Estimates, from a fitted model

Columns: ML-estimated formation enthalpy [eV/at.]; ML-estimated atomic volume Ω [Å³]
KCs2BiBr6 | -1.53 39.8
Tm0.96Te0.96S0.04 | -1.59 27.7
CO3 (Imm2) | -0.31 14.28
Ce3Sn2 | -0.78 31.4
HfHg3S2Cl6 (P21/c) | -1.13 26.4
MoSeS5 | -0.36 23.4
orthorhombic LuAl (Cmcm, No. 63) | -0.45 22.4
TlHg2Br5 | -0.68 32.2
K2SrBr4 | -2.23 36.0
O2Ga | -1.75 10.30
Na3AlBr6 | -1.72 28.9
ZnSe4H8Cl2 | -0.40 17.35
Ba2CoPb2F10 | -3.06 16.10
CsHoF4 | -3.96 18.47
GeSb2S4 | -0.31 24.2
Nb5Pb3 | -0.04 20.0
TiZn4Ge3O12 | -2.10 11.58
Sr4Fe2MoO10 | -2.62 13.00
Nd2OS2 | -2.96 21.0
Mg2N6 | -0.05 12.30
Rb3ErI6 | -1.68 47.2
Mn3Mo | -0.04 13.07
orthorhombic Ag5Ru3 (Amm2, No. 38) | 0.33 15.74
Sb2V2PtO11 | -1.74 12.41
S2Al5 | -0.54 18.60
tetragonal Pt3O (I4/mmm, No. 139) | -0.10 13.78
ScSm3O6 | -3.85 14.70
Gd2Cu2O5 | -2.46 13.10
K2LuF5 | -3.71 17.20
Re2Si5 | -0.28 13.06
As3Pd2F13 | -1.90 15.25
Eu5Si3 | -0.67 28.8